Estimates, from a fitted model

For each compound: ML-estimated total thermal conductivity [W/m·K]; ML-estimated enthalpy of formation [eV/at.]
NdGaTe3 is 0.85 -1.1
Al0.13Ga0.87As is 11.8 -0.44
Eu0.999Pr0.001F2.001 is 3.08 -4.1
BaPb3ClF9 is 0.55 -2.6
Rb2Bi3O4I3 is 0.68 -1.3
Ca3.4Lu0.6Bi3 is 1.10 -1.0
Zn0.79Mg0.21Se is 4.52 -1.0
RbLi2In3S6 is 2.18 -1.1
CuBSe2 is 5.7 -0.25
Cu3NbS3.54Se0.46 is 2.87 -0.70
Y3Si5 is 12.4 -0.72
BaIn2SiSe6 is 0.54 -1.0
CrSiGa3 is 4.68 -0.15
cubic ScAsCo (#216) is 4.04 -1.0
Ca1.008Mg0.984Zn0.005Re0.003C2O1.2S4.8 is 2.26 -1.1
Rb3Sb2Br6Cl3 is 0.365 -1.4